A fitted model's guesses for real and hypothetical materials (not first-principles results):

We ran ML-r2SCAN+rVV10 with HSE06 band edges on MnSe(100) on top of ZnSnSb2(110) and found that its valence offset (film less substrate) is -0.63 eV.
When MgAs4(100) on top of ZrGeO4(112) is calculated with ML-r2SCAN+rVV10 with HSE06 band edges, the valence offset (film less substrate) is 3.39 eV.
We ran ML-r2SCAN+rVV10 with HSE06 band edges on FeSi(110) on top of Sr3V2O8(01-12) and found that its valence offset (film less substrate) is 3.42 eV.
When BaPdS2(110) on top of Si(110) is calculated with ML-r2SCAN+rVV10 with HSE06 band edges, the valence offset (film less substrate) is -0.58 eV.